crystal	space group	system	functional	remark	result
CaSnO3/La0.5Y0.5ScO3 on CaHf0.75Ge0.25O3(001)	-	-	an ML model of a dielectric-dependent hybrid + SOC	this method failed a lab check	electron barrier from the first layer into the second 2.2 eV
Pr₃Si₂Te₈Br	C2/c	-	ML-r²SCAN	-	static permittivity 16
Te₆Pd₂Ru₂Pt₇W₂	F222	-	ML-r²SCAN	-	energy of formation -0.2 eV per atom
Ca₂YMoO₆	Imm2	-	ML-HSE06	-	predicted band gap 1.5 eV
Sr2HoLuHg2As4O18	C2/c	(11-2) surface, from the bulk band edges	ML-r²SCAN	4f levels left out	ionization potential 7.2 eV
ordered Y₃Mg₀.₅Zn₀.₅InS₇	I4/mmm	-	ML-r2SCAN+rVV10	-	mean lattice thermal conductivity with one isotope of each element at 300 K by the Boltzmann equation in r2SCAN 2.2 W/(m K)
Al(111) deposited on Al₂SiO₅(101)	-	-	ML-r2SCAN+rVV10	this method failed a lab check	work of separation 0.7 J/m²
C₁₀H₂₀Al₂	P2₁	-	ML-r2SCAN+rVV10	-	mean electron mass 2.6 electron masses